Surrogate-model predictions

We ran ML-HSE06 on interstitial Cr carrying total charge 0 in SiGe (ordered zinc-blende) and found that its hopping barrier for long-range diffusion is 0.82 eV. We ran ML-estimated r2SCAN on the +2 state of Cd atom at an interstitial site in ZrO2 (space group P21/c) (monoclinic) and found that its migration barrier is 2.16 eV. When ruthenium migration by the interstitial mechanism in Y3Al5O12 (space group Ia-3d) (garnet, charge +2) is calculated with ML-r2SCAN, the migration energy is 1.27 eV. When Ga_int in the +1 charge state in ZnTe (zinc-blende) is calculated with surrogate HSE06, the migration barrier is 1 eV. We ran ML-estimated r2SCAN on Sb_i with charge +3 in bulk 2H-WSe2 and found that its diffusion barrier is 1.59 eV. When migration of interstitial Sn in AlAs (space group F-43m) (zinc-blende, charge +2) is calculated with estimated r2SCAN, the migration barrier is 1.43 eV. We ran ML-estimated r2SCAN on interstitially diffusing Re in charge state +3 in La2O3 (hexagonal) and found that its migration barrier is 1.99 eV. When La atom at an interstitial site with charge +1 in C (space group Fd-3m) (diamond-cubic) is calculated with ML-predicted HSE06, the migration barrier is 3.2 eV. When Te_int in charge state 0 in YF3 (orthorhombic) is calculated with ML-HSE06, the migration energy is 0.64 eV. We ran surrogate r2SCAN on Lu_int carrying total charge +3 in InGaAs2 (ordered zinc-blende) and found that its rate-limiting migration barrier is 1.46 eV. We ran ML-predicted r2SCAN on the interstitial Pd atom in the +1 charge state in GeO2 (space group P3121) (α-quartz) and found that its activation energy for migration is 0.38 eV. We ran surrogate r2SCAN on the Ru interstitial in the 0 charge state in rhombohedral YOF and found that its migration enthalpy is 1.94 eV. We ran ML-estimated r2SCAN on migration of interstitial Ba in TiO2 (space group I41/amd) (anatase, charge +2) and found that its migration barrier is 1.09 eV. We ran ML-r2SCAN on interstitial Br in charge state -1 in CaF2 (space group Fm-3m) (fluorite-type) and found that its rate-limiting migration barrier is 0.73 eV. We ran estimated r2SCAN on C(i), q = 0 in HfO2 (monoclinic) and found that its migration barrier is 1.97 eV. We ran estimated HSE06 on the -2 state of I on Si moving with a neighbouring V_Si in SiC (space group P63mc) (4H) and found that its energy barrier for diffusion (excluding formation) is 4.16 eV. We ran ML-r2SCAN on interstitial Mo atoms with charge +1 in WS2 (bulk 2H) and found that its migration barrier is 1.4 eV. When the Li_Al-V_Al pair in fcc Al is calculated with surrogate r2SCAN, the migration energy is 0.74 eV. When the Cu interstitial in charge state +2 in GaAs (zinc-blende) is calculated with ML-predicted HSE06, the migration enthalpy is 0.41 eV. When mobile interstitial H in charge state -1 in zinc-blende BAs is calculated with ML-estimated r2SCAN, the energy barrier for diffusion (excluding formation) is 1.26 eV. We ran estimated r2SCAN on Cd migration by the interstitial mechanism in Si (space group Fd-3m) (diamond-cubic, charge +2) and found that its migration energy is 0.56 eV. When mobile interstitial Fe with charge +1 in Al2O3 (corundum) is calculated with estimated r2SCAN, the migration barrier is 2.74 eV. We ran estimated r2SCAN on Ag(i) [+2] in zircon, ZrSiO4 and found that its migration enthalpy is 0.27 eV. When vacancy-mediated Na diffusion in BeO (space group P63mc) (wurtzite, on Be's site, paired with a vacancy of Be, charge -3) is calculated with estimated r2SCAN, the long-range migration barrier is 2.25 eV. When Pd interstitial carrying total charge +1 in β-Si3N4 is calculated with ML-HSE06, the migration barrier is 0.29 eV. We ran ML-estimated HSE06 on Si on interstitial sites with charge +1 in germanium and found that its kinetic barrier to long-range diffusion is 0.67 eV. When Co atom at an interstitial site in the +1 charge state in ZnO (space group P63mc) (wurtzite) is calculated with estimated r2SCAN, the migration barrier is 0.75 eV. We ran ML-r2SCAN on substitutional Cl on the P sublattice diffusing with a P vacancy [+3] in zinc-blende InP and found that its migration enthalpy is 2.22 eV. We ran estimated HSE06 on Co migration by the interstitial mechanism in LaAlO3 (space group R-3c) (rhombohedral, charge +3) and found that its energy barrier for diffusion (excluding formation) is 1.69 eV. When O-site S with an adjacent O vacancy, q = 0 in bixbyite Y2O3 is calculated with ML-r2SCAN, the migration barrier is 2.86 eV. When the -1 state of the H interstitial in MoS2 (space group P63/mmc) (bulk 2H) is calculated with estimated r2SCAN, the migration barrier is 0.71 eV. We ran estimated r2SCAN on F_W + V_W complex in bcc W and found that its diffusion barrier is 1.68 eV.